1. Ni3Rh2Se8 (space group C2/m): ML-DFT-r2SCAN net spin moment 0.001 μB/atom
2. La3GdS4 (space group Cmmm): ML-DFT-r2SCAN quasi-static Q_LSPR (−ε1/ε2) at 633 nm 1.15
3. AlSF (space group P4₂/mnm): ML-r2SCAN+rVV10 electron effective mass in the ab plane 0.52 m₀
4. BaZn₂Co₃F₁₅ (space group P1): ML-r2SCAN+U MFA critical temperature Tc 74 K
5. Y3TlCdPd4 (space group Imm2): ML-DFT-r2SCAN net spin moment 0.000 μB/atom
6. La3Pd2CuGa3 (space group P-62m): ML-DFT-r2SCAN C12 56 GPa
7. amorphous Al₀.₇₂Y₀.₁₅Hf₀.₁₃O₁.₅₆₅: ML-r2SCAN+rVV10 (remark: a learned potential made the glass) average bond length 1.954 Å
8. Mn₃Al₂GaCoB₂ (space group Pnma): ML-DFT-r2SCAN centroid of the phonon DOS 305 cm^-1